Within ML-r²SCAN, Ba<sub>6</sub>Ag<sub>2</sub>Sn<sub>3</sub>Ge<sub>3</sub>Ru<sub>3</sub>Rh<sub>3</sub> (F-43m) is found to have a G of 27.5 GPa.